At the ML-r2SCAN level, a-IGO (Ga:In = 83:17) (remark: a learned potential made the glass) shows a total dielectric constant (electronic + ionic) of 12.1.
At the ML-r2SCAN level, a-Si-Al-Hf-Ta-O (cation ratio Si:Al:Hf:Ta = 46:36:10:8) (remark: a learned potential made the glass) shows a total dielectric constant (electronic + ionic) of 6.74.
At the ML-r2SCAN level, amorphous Hf41Al38Ta21 oxide (remark: a learned potential made the glass) shows a total dielectric constant (electronic + ionic) of 15.1.
According to ML-r2SCAN, a-Se-Sb-S (16 at.% Sb and 7 at.% S, balance Se) (remark: a learned potential made the glass) has a total dielectric constant (electronic + ionic) of 13.8.
At the ML-r2SCAN level, a-Sb-As-Ge (14 at.% As and 12 at.% Ge, balance Sb) (remark: a learned potential made the glass) shows a total dielectric constant (electronic + ionic) of 33.6.
According to ML-r2SCAN, a-Hf₃₀.₃Al₅.₅Si₃.₅O₃₀.₃N₃₀.₃ (remark: a learned potential made the glass) has a total dielectric constant (electronic + ionic) of 21.1.
At the ML-r2SCAN level, a-Si₁₉.₄Ba₁₆.₁La₅.₈O₄₉.₄N₉.₄ (remark: a learned potential made the glass) shows a total dielectric constant (electronic + ionic) of 13.1.
According to ML-r2SCAN, amorphous S47Ge12Se41 (remark: a learned potential made the glass) has a total dielectric constant (electronic + ionic) of 6.11.
At the ML-r2SCAN level, a-Cr-Se-S (26 at.% Se and 26 at.% S, balance Cr) (remark: a learned potential made the glass) shows a total dielectric constant (electronic + ionic) of 14.0.
At the ML-r2SCAN level, a-Ta-H-Fe (16 at.% H and 5 at.% Fe, balance Ta, density 2.344 g/cm³) (remark: a learned potential made the glass) shows a total dielectric constant (electronic + ionic) of 17.7.
At the ML-r2SCAN level, amorphous Co58Si42 oxynitride with 60% N (remark: a learned potential made the glass) shows a total dielectric constant (electronic + ionic) of 11.8.
According to ML-r2SCAN, amorphous Ti67Al14Sr12Zr7 oxide (remark: a learned potential made the glass) has a total dielectric constant (electronic + ionic) of 23.0.
At the ML-r2SCAN level, a-Ti-Hf-W-O (cation ratio Ti:Hf:W = 60:31:9) (remark: a learned potential made the glass) shows a total dielectric constant (electronic + ionic) of 23.8.
According to ML-r2SCAN, amorphous B35Si34Ca31 oxide (remark: a learned potential made the glass) has a total dielectric constant (electronic + ionic) of 6.81.
At the ML-r2SCAN level, a-Mg-Sn-In-Hf-O (cation ratio Mg:Sn:In:Hf = 32:31:29:8) (remark: a learned potential made the glass) shows a total dielectric constant (electronic + ionic) of 14.7.
At the ML-r2SCAN level, a-Hf-Ba-Si-Al-O (cation ratio Hf:Ba:Si:Al = 57:26:11:6) (remark: a learned potential made the glass) shows a total dielectric constant (electronic + ionic) of 14.4.
At the ML-r2SCAN level, a-Al₃₁.₆Hf₉.₄O₄₄.₂N₁₄.₇ (remark: a learned potential made the glass) shows a total dielectric constant (electronic + ionic) of 11.9.
According to ML-r2SCAN, a-Si₂₈.₁La₆.₅Zr₃.₄O₄₀.₃N₂₁.₇ (remark: a learned potential made the glass) has a total dielectric constant (electronic + ionic) of 10.6.
At the ML-r2SCAN level, a-Hf-Si-Al-O (cation ratio Hf:Si:Al = 58:33:9) (remark: a learned potential made the glass) shows a total dielectric constant (electronic + ionic) of 11.6.
At the ML-r2SCAN level, a-Si-B-Mg-O (cation ratio Si:B:Mg = 53:30:17) (remark: a learned potential made the glass) shows a total dielectric constant (electronic + ionic) of 4.62.
According to ML-r2SCAN, a-W₁₈.₂P₈.₈B₃.₃O₄₅.₂N₂₄.₄ (remark: a learned potential made the glass) has a total dielectric constant (electronic + ionic) of 11.4.
According to ML-r2SCAN, a-Zn-Ga-Si-O (cation ratio Zn:Ga:Si = 62:20:18) (remark: a learned potential made the glass) has a total dielectric constant (electronic + ionic) of 10.4.
According to ML-r2SCAN, a-Hf₂₆.₅Ba₉.₆Al₂.₃O₅₂.₃N₉.₂ (remark: a learned potential made the glass) has a total dielectric constant (electronic + ionic) of 17.0.
According to ML-r2SCAN, amorphous Sr49B36Si15 oxide (remark: a learned potential made the glass) has a total dielectric constant (electronic + ionic) of 9.1.